Estimates from a network trained on simulations for real and hypothetical materials (not simulated directly).

## Cr(110) on Sc2Si2O7(110) (thortveitite structure)
ML-r2SCAN+rVV10 results
remark: this method failed a lab check
W<sub>sep</sub>: 1.5 J m⁻²

## NiSi<sub>4</sub> (space group P-3m1)
ML-r²SCAN results
predicted E<sub>g</sub>: 0.0 eV